Calculated results with some random noise added

At the approximate r2SCAN level, the Cu interstitial in charge state +1 in SnO2 [P42/mnm] (rutile) shows a hopping barrier for long-range diffusion (along [0 0 1]) of 0.27 eV.